Estimates, from a fitted model

Columns: ML-estimated thermal conductivity k [W m⁻¹ K⁻¹]; ML-estimated bulk modulus [GPa]
MnMg(SiO3)2 (space group C2/c, No. 15) 4.76 117
Hf(CrSe4)2 1.17 35.8
Cs3LiTe2 0.67 13.0
BaSn2C2O6F2 1.47 35.8
GePbS2 0.84 40.8
BeAl1.99Cr0.01O4 31.2 246
Ge2Pt5P3 10.0 176
NaGaS2O6 2.45 39.1
AgLiTe (space group Pnma) 0.77 40.2
KYb(TeO4)2 3.36 81
K9SbHg9S16 0.53 23.0
KHoTi2O6 2.47 168
NiV3S6 2.47 83
Na6YB3O9 2.08 66
YbZn2Bi2 1.92 46.0
Rb2HgI4 0.424 9.5
Sm0.52Nd0.48ScO3 2.36 169
InSiSe3 1.32 36.7
Sb2.82Se0.18S2 0.79 35.3
CdSnSb2 3.41 47.9
CeSbS2O (space group P4/nmm, No. 129) 0.96 71
Cd0.24Mn0.76Te 2.13 35.4
Li0.82Na0.18InSe2 2.45 34.1
Mn3SO6 2.55 92